Estimates, from a fitted model

For each compound: ML-estimated refractive index; ML-estimated electronic dielectric constant; ML-estimated rigidity [GPa]; ML-estimated linear expansion coefficient [ppm/°C]
C₃KN₄O₃STl₅ = 2.19 4.55 11 22
ClFNa₆O₈Se₂ = 1.48 2.25 17 29
CuO₈P₂Zn₂ = 1.72 2.96 38 9
H₂Mn₃O₁₀S₃ = 1.66 2.88 24 15
Ba₃Cr₂Mo₃S₁₂ = 3.02 7.8 27 13
Ag₉Cd₄K₃MgSe₁₁ = 2.67 6.8 14 19
Na₃S₃Y = 2.05 4.05 22 22
Fe₀.₈₅Ca₀.₂Mn₀.₀₁Ge₀.₉₆H₆O₆ = 1.69 2.90 31 16
Au₃CCa₄Mn₃O₁₅ = 2.24 4.89 40 11
Cs₂FeO₅Se = 1.76 3.09 14 23
Ca₂Na₂O₁₂S₃ = 1.54 2.46 25 18
F₆NaRb₂Ti (space group Fm3̄m) = 1.43 2.05 23 24
Rb5Be3SiSb2As3 = 2.78 6.4 15 23
AlBaCs₂F₃O₂ = 1.61 2.57 20 21
MnInF5 = 1.45 2.12 29 12
Ba₀.₄₈₅Ca₀.₀₁₅TaO₃ = 2.14 4.50 76 7.1